ML estimates for known or invented materials (not simulated directly):

ML-r2SCAN+rVV10 gives Hf₀.₈₈Mg₀.₀₈Sr₀.₀₄O₁.₇₁₆N₀.₁₁ glass (remark: a learned potential made the glass) a formation energy of -3.56 eV/atom.

ML-r2SCAN+rVV10 gives a-C:H (2 at.% H, 3.367 g/cc) (remark: a learned potential made the glass) a formation energy of 0.57 eV/atom.

ML-r2SCAN+rVV10 gives amorphous In52Mg48 oxide (remark: a learned potential made the glass) a formation energy of -2.22 eV/atom.

ML-r2SCAN+rVV10 predicts that amorphous Ge27S47Se26 (remark: a learned potential made the glass) has a formation energy of -0.20 eV/atom.